Machine-learning estimates, not calculations

calcium fluoride (Fm-3m), Si(Ca)-H(i) complex
functional: ML-predicted DFT-HSE06
remark: shallow levels aren't counted
transition level below conduction band (+3/+1): 5.3 eV

ZnTe (F-43m), Cu on Zn's site next to interstitial H
functional: surrogate DFT-HSE06
remark: shallow levels aren't counted
transition level below conduction band (0/-2): 0.56 eV

monoclinic hafnium oxide, Br(O)-Sn(Hf) complex
functional: ML-estimated DFT-HSE06
remark: shallow levels aren't counted
transition level below conduction band (+1/-1): 1.46 eV

zinc blende SiGe, K(i)-Na(i) complex, an ordered alloy
functional: ML-predicted DFT-HSE06
remark: shallow levels aren't counted
transition level below conduction band (+2/0): 0.15 eV

h-boron nitride, La(B)-N(B) complex
functional: surrogate DFT-HSE06
remark: shallow levels aren't counted
transition level below conduction band (+1/0): 3.36 eV

4H-SiC (P63mc), Ag on C's site next to Ge on C's site
functional: ML-DFT-HSE06
remark: shallow levels aren't counted
transition level below conduction band (+3/+2): 3.12 eV

hafnon (hafnium silicate), In(Hf)-C(i) complex
functional: estimated DFT-HSE06
remark: shallow levels aren't counted
transition level below conduction band (+3/+1): 4.11 eV

germanium, F(Ge)-N(i) complex
functional: ML-predicted DFT-HSE06
remark: shallow levels aren't counted
transition level below conduction band (+1/0): 0.36 eV

anatase TiO2 (I41/amd), As on Ti's site next to N on O's site
functional: surrogate DFT-HSE06
remark: shallow levels aren't counted
transition level below conduction band (+8/+6): 2.54 eV

wurtzite BeO (P63mc), Mo on Be's site next to Sb on Be's site
functional: estimated DFT-HSE06
remark: shallow levels aren't counted
transition level below conduction band (+3/+2): 6.57 eV

alpha-quartz SiO2 (P3221), Cd on Si's site next to a vacancy of Si
functional: estimated DFT-HSE06
remark: shallow levels aren't counted
transition level below conduction band (+2/+1): 7.58 eV

C-type yttrium oxide, N(O)-Co(i) complex
functional: ML-DFT-HSE06
remark: shallow levels aren't counted
transition level below conduction band (+4/+2): 4.63 eV